Task: estimate the ML-hybrid DFT (HSE06) result for amorphous Te₅₈Se₁₅Si₁₄Ga₁₃ (remark: a learned potential made the glass).
Answer: estimated E_gap (excl. tail states) 1.60 eV

Task: estimate the ML-hybrid DFT (HSE06) result for amorphous Y₀.₅₂Ge₀.₂₈La₀.₂OxNy (N/(N+O) = 0.19) (remark: a learned potential made the glass).
Answer: estimated band gap including tail states 3.96 eV

Task: estimate the ML-r2SCAN+D3 result for amorphous Se₅₂Sb₂₇S₁₃Ge₈ (remark: a learned potential made the glass).
Answer: estimated E_gap (excl. tail states) 1.61 eV

Q: What does ML-DFT (r2SCAN) give for amorphous Si66Al29Ti5 oxynitride with 10% N (remark: a learned potential made the glass)?
A: The estimated band gap including tail states is 2.76 eV.

Q: What does ML-DFT (r2SCAN) give for amorphous Al₂O₃-doped Ta₂O₅ (23 mol% Al₂O₃) (remark: a learned potential made the glass)?
A: The estimated band gap including tail states is 3.63 eV.

Q: What does ML-hybrid DFT (HSE06) give for amorphous MgO-SiO₂-La₂O₃ (44.2 mol% SiO₂ and 10.5 mol% La₂O₃, balance MgO) (remark: a learned potential made the glass)?
A: The estimated band gap including tail states is 5.51 eV.

Q: What does ML-DFT (r2SCAN) give for amorphous Al71As29 oxynitride with 29% N (remark: a learned potential made the glass)?
A: The estimated band gap including tail states is 2.86 eV.

Task: estimate the ML-DFT (r2SCAN) result for amorphous Ta₂O₅-Y₂O₃-La₂O₃-Al₂O₃ (26 mol% Y₂O₃, 24 mol% La₂O₃ and 8 mol% Al₂O₃, balance Ta₂O₅) (remark: a learned potential made the glass).
Answer: estimated band gap including tail states 4.03 eV

Q: What does ML-DFT (r2SCAN) give for amorphous Si86Al9Ti5 oxide (remark: a learned potential made the glass)?
A: The estimated band gap including tail states is 3.73 eV.

Task: estimate the ML-DFT (r2SCAN) result for amorphous Mg₀.₅₇Si₀.₄₃OxNy (N/(N+O) = 0.11) (remark: a learned potential made the glass).
Answer: estimated band gap including tail states 3.52 eV

Q: What does ML-hybrid DFT (HSE06) give for amorphous Si59Mg24Al17 oxide (remark: a learned potential made the glass)?
A: The estimated band gap including tail states is 5.54 eV.

Q: What does ML-r2SCAN+D3 give for amorphous Se₆₇As₂₇Ge₆ (remark: a learned potential made the glass)?
A: The estimated E_gap (excl. tail states) is 1.72 eV.

Q: What does ML-r2SCAN+D3 give for amorphous Te₄₇Sb₁₉Ga₁₉Se₁₅ (remark: a learned potential made the glass)?
A: The estimated E_gap (excl. tail states) is 1.22 eV.

Q: What does ML-DFT (r2SCAN) give for amorphous Ta₀.₄₄Si₀.₃₇Y₀.₁₂Sr₀.₀₇OxNy (N/(N+O) = 0.31) (remark: a learned potential made the glass)?
A: The estimated band gap including tail states is 2.73 eV.

Task: estimate the ML-r2SCAN+D3 result for amorphous As₄₆S₂₆Se₂₃Si₅ (remark: a learned potential made the glass).
Answer: estimated E_gap (excl. tail states) 1.81 eV

Task: estimate the ML-DFT (r2SCAN) result for amorphous Al45Mg33Si22 oxide (remark: a learned potential made the glass).
Answer: estimated band gap including tail states 4.04 eV